Neural-network predictions (not calculations):

Task: estimate the ML-r2SCAN+rVV10 with HSE06 band edges result for Rh (111)/ZnTiO3 (10−14).
Answer: electron barrier height 1.75 eV

Q: What does ML-r2SCAN+rVV10 with HSE06 band edges give for AgMg (110)/CaZrO3 (001)?
A: The electron barrier height is 1.31 eV.

Q: What does ML-r2SCAN+rVV10 with HSE06 band edges give for Zn (0001)/SnO (001)?
A: The electron barrier height is -0.27 eV.

Task: estimate the ML-r2SCAN+rVV10 with HSE06 band edges result for Fe (110)/tetragonal zirconia-type HfO2 (001).
Answer: electron barrier height 1.85 eV